amorphous Si$_{0.68}$La$_{0.19}$Al$_{0.13}$O$_{1.84}$ / ML-DFT-HSE06 (remark: a learned potential made the glass) / predicted E$_{gap}$ (incl. tail states): 5.75 eV
Cr(110)/1L-phosphorene contact / ML-r2SCAN+rVV10 with HSE06 band edges (remark: this method failed a lab check) / n-type barrier height: 0.63 eV
amorphous Ti$_{0.88}$W$_{0.09}$Ba$_{0.03}$O$_{2.06}$ / ML-r2SCAN+rVV10 (remark: a learned potential made the glass) / Young's modulus: 106 GPa
KI (Cmcm), (001) surface, from the bulk band edges / ML-r2SCAN+rVV10 / E$_{vac}$ − E$_{VBM}$: 5.97 eV
Cmcm TiSi2(001) on Fd-3m ZnGa2O4(100) / ML-r2SCAN+rVV10 (remark: this method failed a lab check) / work of separation: 2.27 J/m2
Zr$_6$PtZn intermetallic (I4/mmm, tetragonal) / ML-DFT-r2SCAN / predicted energy gap: 0.00 eV
V/Ge(001) metal-semiconductor junction / ML-r2SCAN with HSE06 band edges (remark: this method failed a lab check) / n-type barrier height: 0.59 eV
tetragonal TiAl(110)/cubic CoCr$_2$O$_4$(100) interface / ML-r2SCAN+rVV10 (remark: this method failed a lab check) / work of separation: 3.20 J/m2
rhombohedral GeTe(11$\bar{2}$0) contacted by marcasite-type CuSe$_2$(010) / ML-r2SCAN+rVV10 with HSE06 band edges (remark: this method failed a lab check) / n-type barrier height: 0.80 eV
Zr$_6$C$_2$O$_3$Br (C2/m, monoclinic) / ML-DFT-r2SCAN / plasma frequency: 3.41 eV
amorphous Ta71Ti29 oxide / ML-r2SCAN with HSE06's shift (remark: a learned potential made the glass; this method failed a lab check) / predicted band gap energy by the Tauc method: 4.36 eV
P63/mmc C(0001) on I-42d CuPN2(110) / ML-r2SCAN+rVV10 with HSE06 band edges (remark: this method failed a lab check) / n-type barrier height: 1.78 eV
CsZn2AlS4 (No. 8), (31-3)-oriented surface / ML-DFT-r2SCAN / E$_{surf}$: 0.37 J/m2
La$_3$Si$_2$O$_6$ (I4$_1$md, tetragonal) / ML-DFT-r2SCAN / ΔE$_f$: -3.09 eV/atom
Sr$_6$CaMgF$_{16}$ (strontium calcium magnesium fluoride) (I4/mmm, tetragonal) / ML-GW (G₀W₀@HSE06) / predicted energy gap: 11.12 eV
In$_{0.5625}$Al$_{0.4375}$P–AlAs$_{0.5625}$P$_{0.4375}$ heterointerface, coherently strained to (001)-oriented AlAs / ML-HSE06 + spin-orbit coupling (remark: this method failed a lab check) / valence band offset of In$_{0.5625}$Al$_{0.4375}$P with respect to AlAs$_{0.5625}$P$_{0.4375}$: -0.03 eV